compound, space group, method, remark, result
P63/mmc Lu(0001) on Im-3m Nb(110), -, ML-r²SCAN+rVV10, this method failed a lab check, work of separation 3.32 J/m²
Cu2BiBa2TlO7, P4/mmm, ML-r2SCAN, -, bulk modulus 107 GPa